{"formula": "αII-VO(PO₄)", "xc": "ML-DFT (r2SCAN)", "dE_g/dP [meV/GPa]": 3}
{"formula": "MgMoTe₃O₁₂", "sg": "P2", "xc": "ML-DFT (r2SCAN)", "dE_g/dP [meV/GPa]": -7}
{"formula": "AlGe₈Sb", "sg": "Pmn2₁", "xc": "ML-r²SCAN+rVV10", "dE_g/dP [meV/GPa]": 33}
{"formula": "Li₃Ir(NO₂)₆", "sg": "R3̄m", "xc": "ML-DFT (r2SCAN)", "dE_g/dP [meV/GPa]": -24}